Machine-learning estimates for materials that may not exist (not calculations).

compound, functional, remark, predicted Tauc optical gap [eV]
amorphous BSiCaAlOx (B:Si:Ca:Al = 46:34:13:7), ML-r2SCAN with HSE06's shift, a learned potential made the glass; this method failed a lab check, 7.3